Machine-learning estimates, not calculations

* 4H-SiC, carbon substituting for silicon paired with substitutional palladium on the carbon sublattice: ML-HSE06 binding energy at E_F = mid-gap 2.28 eV
* wurtzite ZnO, Ga on the Zn site paired with an extra, interstitial Li atom: ML-predicted HSE06 neutral complex dissociation energy -0.56 eV
* monoclinic HfO2, vacancy of Hf next to interstitial N: surrogate HSE06 energy gain upon v_Hf(-4) + N_i(+1) → v_Hf–N_i(-3) 3.41 eV
* wurtzite GaN (space group P63mc), niobium in place of one gallium atom beside substitutional potassium on the gallium sublattice: ML-predicted HSE06 binding energy evaluated at the valence band's top 0.29 eV
* SiGe, ordered as zinc blende (the real alloy is random), C atom at an interstitial site [-1]: ML-estimated r2SCAN diffusion barrier 0.65 eV
* tungstenite (WS2) (space group P63/mmc), tin atom occupying a tungsten site beside germanium in place of one tungsten atom: ML-HSE06 (remark: shallow levels aren't counted) -1/-2 ionization level above the VBM 0.52 eV
* α-Al2O3 (space group R-3c), C_O-O_i pair: ML-HSE06 binding energy (positive if they attract) (C_O(+2) + O_i(0) → C_O–O_i(+2)) 3.93 eV
* anatase TiO2, copper interstitial beside an oxygen vacancy: ML-predicted HSE06 binding energy (positive if they attract) (v_O(+2) + Cu_i(+1) + 2 e⁻ → v_O–Cu_i(+1)) 0.18 eV